Approximate values from a learned model for possibly hypothetical materials (not calculations)

[ML-r²SCAN] TiSnCo2 [P4/mmm]: mean interband ε″ (800–2500 nm) = 15.3
[ML-r²SCAN] TiPt5P [P4/mmm]: mean interband ε″ (800–2500 nm) = 27.8
[ML-r²SCAN] SrMg2BaAg4 [R-3m]: mean interband ε″ (800–2500 nm) = 24.9
[ML-r²SCAN] SrLa4Zn5 [P4/mmm]: mean interband ε″ (800–2500 nm) = 35.6
[ML-r²SCAN] Ca4Au3Ag [P4/mmm]: mean interband ε″ (800–2500 nm) = 2.4
[ML-r²SCAN] BaMgAg4In2 [R-3m]: mean interband ε″ (800–2500 nm) = 33.8
[ML-r2SCAN+rVV10] Sr8Ge5Cr [R32]: mean interband ε″ (800–2500 nm) = 7.9
[ML-r²SCAN] CdPt2O4 [I41/a]: mean interband ε″ (800–2500 nm) = 16.9